| crystal | symmetry | case | theory | remark | result |
|---|---|---|---|---|---|
| interface between Cu(111) and Mo-terminated Mo₃Si(001) | - | - | ML-r2SCAN+rVV10 | this method failed a lab check | work of separation 3.40 J m-2 |
| Bi | R3̄m | isolated Pd solute atom | ML-r2SCAN+rVV10 | - | impurity solution energy relative to its pure element 0.66 eV |
| TaScK₄O₆(1 0 1) slab | C2/m | - | ML-r2SCAN meta-GGA | - | E_surf 0.54 J m-2 |
| AlRu₂O | P6₃/mmc | Oᵢ diffusion, path: the easiest | ML-r2SCAN on a learned potential's paths | - | diffusion energy barrier 1.40 eV |
| RbErS₂(0001) [R3̄m]/Li₃P(0001) [P6₃/mmc] stack | - | - | ML-r2SCAN+rVV10 with HSE06 band edges | 4f levels left out | valence-band offset (film minus the substrate) -1.45 eV |
| Mo₄Zr₄HfYN₁₂ | Pm | - | ML-r2SCAN+rVV10 | - | heat of formation -1.43 eV/atom |
| Ca₂Ba₂B₁₂C₃Cl₁₈O₁₁ | Cc | - | ML-r2SCAN meta-GGA | without LO-TO splitting | highest-frequency Γ mode without LO–TO splitting 2027 cm-1 |
| Sn₁₀H₁₃NO₃ | P1̄ | - | ML-r2SCAN+rVV10 | - | electron effective mass 0.63 m₀ |
| Mn₂CrTi | Fm3̄m | - | ML-r2SCAN meta-GGA | - | estimated band gap 0.00 eV |
| GaN(0001̄) with a NbGa₃ overlayer | - | - | ML-r2SCAN with HSE06 band edges | this method failed a lab check | Ec − EF at the interface 0.23 eV |
| Hg₂NF | I4₁/amd | - | ML-r2SCAN meta-GGA | - | valence-band hole effective mass 0.85 m₀ |
| Pd₇ScP₂ | I4/mmm | - | ML-r2SCAN meta-GGA | - | estimated band gap 0.00 eV |
| amorphous As₈Se₈₃Te₉ | - | - | ML-r2SCAN meta-GGA | a learned potential made the glass | static relative permittivity εr 11.0 |
| GaSe monolayer supported on W(110) | - | - | ML-r2SCAN+rVV10 with HSE06 band edges | this method failed a lab check | Ec − EF at the interface 1.14 eV |
| amorphous Hf₀.₆₃W₀.₃₇O₂.₃₇ | - | - | ML-r2SCAN meta-GGA | a learned potential made the glass | static relative permittivity εr 14.4 |
| Fm-3m Ag(111) on Fm-3m PbSe(110), fit 2 | - | - | ML-r2SCAN+rVV10 with HSE06 band edges | this method failed a lab check | Ec − EF at the interface -0.26 eV |
| Y₃Ca₄S₈(0 1 0) slab | C2/m | - | ML-r2SCAN meta-GGA | - | electron work function 2.55 eV |
| SrPb2US6 | R3 | Pb vacancy | ML-r2SCAN with HSE06 band edges | further charges may be stable | (0/−) CTL above the VBM 0.49 eV |
| Zn₉Pt₂Ru(0001) slab | P6₃/mmc | - | an ML model of the study of adsorption in HSE06+D4 (starting from r2SCAN's structures) | - | CH₃ adsorption energy (HSE06+D4) 0.78 eV |
| InAlSb2 | I-42d | V on In's site | ML-r2SCAN+rVV10 with HSE06 band edges | further charges may be stable | (+/0) CTL above the VBM 0.01 eV |
| LaScO₃(100) [Pnma]/ZrSe₂(0001) [P3̄m1] stack | - | - | ML-r2SCAN+rVV10 with HSE06 band edges | - | valence-band offset (film minus the substrate) -1.14 eV |
| amorphous Ge₁₇Se₄₃Te₄₀ | - | - | ML-r2SCAN with HSE06's shift | a learned potential made the glass; this method failed a lab check | estimated Tauc optical gap 0.98 eV |
| Fr3LaBi2O6 | P-3m1 | Fr vacancy | ML-r2SCAN with HSE06 band edges | further charges may be stable | (0/−) CTL above the VBM 0.84 eV |
| Au₂ScLa | Fm3̄m | - | ML-r2SCAN meta-GGA | - | electrical resistivity at 300 K 51 μΩ-cm |
| BeTe(110) [F4̄3m] covered by MoP₂(010) [Cmc2₁] | - | - | ML-r2SCAN+rVV10 | this method failed a lab check | work of separation 0.50 J m-2 |
| Mn3P2O8 | Cmce | - | ML-HSE06 hybrid DFT | - | electronic part of the relative permittivity (εel) 3.05 |
| InBi₃Se₆(0 1 0) slab | Cmc2₁ | - | an ML model of the study of adsorption in HSE06 (starting from r2SCAN's structures) | - | H adsorption energy (HSE06) 0.66 eV |
| Y₂Ra₃Si₅Se | C2 | - | ML-r2SCAN meta-GGA | - | plasma frequency 1.80 eV |
| Mo₄MnCoNiB₇N₇Se₂S₆Cl₆(0001) slab | P3̄ | - | ML-r2SCAN+rVV10 | - | ionization energy 5.80 eV |
| B₃₅Fe₅₂Sr₁₃ glass | - | - | ML-r2SCAN meta-GGA | a learned potential made the glass; the modulus is about 15% above a fully relaxed glass's | modulus of elasticity in tension 107 GPa |
| W host with Cr solute at T = 550 K | - | - | ML-r2SCAN meta-GGA | - | GB segregation free energy -0.63 eV |
| P6/mmm TaB2(10-11) on Pmn21 Cu2CdSiSe4(010) | - | - | ML-r2SCAN+rVV10 with HSE06 band edges | this method failed a lab check | Ec − EF at the interface 0.43 eV |